* CuInHfTe3 in P21/m: ML-r²SCAN+rVV10 ΔE_f with SOC -0.55 eV atom⁻¹
* C9H25NOSnGe2 in P-1: ML-r²SCAN+rVV10 shifted to the HSE06 gap ideal solar conversion efficiency of a 0.5 micron thick PV cell without phonon-assisted absorption 0.0 %